These calculated values have been blurred a little, so none is exact

approximate r2SCAN meta-GGA run on Sc2O3 (Ia-3), Mg migration by the vacancy mechanism, bixbyite, on Sc's site, paired with a vacancy of Sc, charge -4 (remark: The guest and the vacancy have formal charges of one sign, so they may repel, and be kept together only by the definition) finished: migration barrier (in all three dimensions) = 2.14 eV
approximate r2SCAN meta-GGA run on TiN (Fm-3m), interstitial C diffusion, rock-salt finished: migration barrier (in all three dimensions) = 1.78 eV
approximate HSE06 hybrid DFT run on HfZrO4 (Pc), interstitial Br diffusion, ordered ferroelectric, singly positive finished: migration barrier (along [0 0 1]) = 1.15 eV
approximate r2SCAN meta-GGA run on TiO2 (I41/amd), interstitial Cl diffusion, anatase, singly negative finished: migration barrier (within the (0 0 1) plane) = 0.62 eV
approximate HSE06 hybrid DFT run on MgO (Fm-3m), Zn migration by the vacancy mechanism, rock-salt, on Mg's site, paired with a vacancy of Mg, charge -2 (remark: 1 of the search's elastic bands or relaxations gave no result, which could hide a lower path) finished: migration barrier (in all three dimensions) = 2.17 eV
approximate r2SCAN meta-GGA run on YF3 (Pnma), interstitial B diffusion, orthorhombic, singly negative, unpaired electrons: 2 (remark: In HSE06 the form with 0 unpaired electrons is 0.13 eV lower, and its own barrier is 1.29 eV) finished: migration barrier (within the (1 0 0) plane) = 1.84 eV
approximate r2SCAN meta-GGA run on YOF (R-3m), interstitial Ca diffusion, rhombohedral, doubly positive (remark: In r2SCAN the search met a form with two or more host atoms on other elements' sites, 2.2 eV under the path's top) finished: migration barrier (in all three dimensions) = 4.31 eV
approximate r2SCAN meta-GGA run on HfO2 (P21/c), interstitial Mg diffusion, monoclinic, doubly positive finished: migration barrier (within the (-1 0 2) plane) = 2.55 eV
approximate r2SCAN meta-GGA run on BN (P63/mmc), interstitial Ar diffusion, hexagonal, net charge 0 finished: migration barrier (within the (0 0 1) plane) = 0.26 eV
approximate HSE06 hybrid DFT run on C (Fd-3m), C-vacancy-assisted migration of C-site As, diamond-cubic, singly negative (remark: r2SCAN's barrier changed by -0.77 eV from the smaller supercell to the larger, so it may not be converged in the cell's size) finished: migration barrier (in all three dimensions) = 8.96 eV
approximate r2SCAN meta-GGA run on WS2 (P63/mmc), interstitial B diffusion, bulk 2H, singly negative finished: migration barrier (within the (0 0 1) plane) = 1.23 eV
approximate r2SCAN meta-GGA run on GaSb (F-43m), interstitial B diffusion, zinc-blende, singly positive finished: migration barrier (in all three dimensions) = 1 eV
approximate HSE06 hybrid DFT run on ZnS (F-43m), interstitial Ti diffusion, zinc-blende, doubly positive, unpaired electrons: 2 finished: migration barrier (in all three dimensions) = 0.93 eV
approximate r2SCAN meta-GGA run on BAs (F-43m), In migration by the interstitial mechanism, zinc-blende, charge +1 (remark: In r2SCAN another form that isn't compact lies up to 0.4 eV below the one that the barrier counts from) finished: migration barrier (at least along [1 0 0]) = 2.22 eV
approximate r2SCAN meta-GGA run on Y2O3 (Ia-3), vanadium migration by the interstitial mechanism, bixbyite, charge +2, unpaired electrons: 3 finished: migration barrier (in all three dimensions) = 2.12 eV
approximate r2SCAN meta-GGA run on ZrSiO4 (I41/amd), interstitial Br diffusion, zircon-type, singly negative (remark: In r2SCAN a form with the displaced host atom further from the guest, or the host further rearranged, lies up to 1.1 eV below the lowest compact form) finished: migration barrier (along [0 0 1]) = 0.21 eV